Compound  Symmetry  Case  Theory  Remark  Result
In0.75Ga0.25As/AlP on InP(001)  -  -  ML-HSE06 + spin-orbit coupling  this method failed a lab check  band offset CBM(AlP) − CBM(In0.75Ga0.25As) 0.39 eV
CdBeTe2  I-42d  native tellurium interstitial  ML-HSE  further charges may be stable  (0/+) thermodynamic transition level above the valence band edge 0.41 eV
C10H12IN5O3  P2_1  -  ML-r²SCAN+rVV10  -  electron effective mass 8.6 mₑ
CaCo4B  P6/mmm  -  ML-GGA-PBEsol  -  estimated band gap 0.00 eV
AlAsSb (50% Sb)/GaAs heterojunction, (001) orientation, at the in-plane lattice constant of GaSb  -  -  ML-HSE06 + spin-orbit coupling  this method failed a lab check  band offset VBM(AlAs0.5Sb0.5) − VBM(GaAs) -0.34 eV
Ni(001) on CaCO3(10−14) (calcite structure)  -  -  ML-r²SCAN+rVV10 with HSE06 band edges  -  n-type Schottky barrier height 3.57 eV
a-SiO2/(Tl,Ta)Ox/a-HfO2 (Tl:Ta = 75:25 in the interlayer)  -  -  ML-r²SCAN  a learned potential made the glass; this method failed a lab check; the HfO2 is largely crystalline  Vt shift -0.969 V
Li2CoN  P-3m1  (0001) surface  ML-RPBE  -  ΔE_O (RPBE) -0.11 eV
PdAs2 on c-BN(110)  -  -  ML-r²SCAN with HSE06 band edges  this method failed a lab check  n-type Schottky barrier height 2.79 eV
BaNiIrGa  R3m  (0001) surface  ML-r²SCAN  -  surface energy γ 0.64 J/m^2
ZnGaAlTiN4  Pc  -  ML-r²SCAN  -  isotope-pure κph at T = 300 K, averaged over directions (BTE, r2SCAN) 49 W/(m·K)
ZrPdZn4  R-3  -  ML-r²SCAN  -  Drude plasma frequency 3.10 eV
VSe  P63/mmc  (110) surface  ML-r²SCAN  -  ionization potential (IP) 4.80 eV
BaAg5(11-21)/Cu2MgSiSe4(010)  -  -  ML-r²SCAN+rVV10  this method failed a lab check  interface separation energy 0.82 J/m^2
Gd4Ga2Pd2PtO12  R3  -  ML-r²SCAN  -  effective hole mass 3.9 mₑ
CoSn2 on SiGe(110)  -  -  ML-r²SCAN with HSE06 band edges  this method failed a lab check  n-type Schottky barrier height 0.76 eV